Properties predicted by machine learning for possibly hypothetical materials (not first-principles results):

compound  space group  functional  average volume per atom [Å³ per atom]
hexagonal NiCr2C  #194  ML-r²SCAN  10.15